Estimates, from a fitted model

For each compound: ML-estimated mean atomic volume [Å³]; ML-estimated characteristic Debye temperature [K]; ML-estimated modulus of compression [GPa]; ML-estimated formation enthalpy [eV/atom]
C6H7O4NBrCl 11.61 240 11.5 -0.43
SnCu3H6C2S4N 14.39 250 25.5 -0.19
LaCuAl5O10 10.62 621 163 -3.2
Eu2SiSeO4 14.72 346 114 -3.1
PtTe2Cl6 27.3 154 19.1 -0.57
V3H18Ge4S6Br2O22 11.64 340 30.1 -1.3
neodymium strontium nickel oxide Nd0.74Sr1.26NiO4 12.75 407 137 -2.6
SnKC2O4N 15.37 285 31.7 -1.3
SrAl2Pd2 intermetallic 20.1 262 82 -0.77
Tb2NaRuO6 12.29 409 127 -2.7
RbTiCl3 26.2 204 19.8 -2.1
BaAsSe3 29.3 178 26.0 -1.1
Sr4SbPO 28.2 270 49.4 -1.7
NbO6C4Ti2Cl4 19.91 235 14.3 -1.6
Ti3Rb2OF12 14.70 310 36.5 -3.5
SbTeAsSe2 26.8 187 40.5 -0.19
indium gallium arsenide In0.87Ga0.13As 27.2 250 60 -0.30
I7H3BrFAgO3 25.4 124 14.3 -0.48
CuP3Ni9 11.14 374 188 -0.44
scandium aluminum chromium oxide Sc2AlCrO6 9.98 708 210 -3.4
Ga12Se2CdH8Cl2O4 16.75 252 33.7 -0.76
Tb0.06Dy0.94I3 42.2 119 15.2 -1.6
Co19Pr3Sr6 intermetallic 17.59 231 77 0.00
LaIn6Pd intermetallic 24.2 197 66 -0.50
Zr6MnAl2 intermetallic 20.4 311 102 -0.32
CdSiF6 12.80 310 19.2 -3.1
In5Si16Pd10 16.69 344 128 -0.37
TiTlP0.8As0.2O5 13.89 389 78 -2.5
H7Ir2C6NO9 12.40 241 17.4 -0.75
CuY2Ge4O12 13.22 424 93 -2.4
TaTlSiS5 (P-1) 23.5 205 25.9 -0.9
RhAl3Rb2CsF15 14.58 349 43.5 -3.3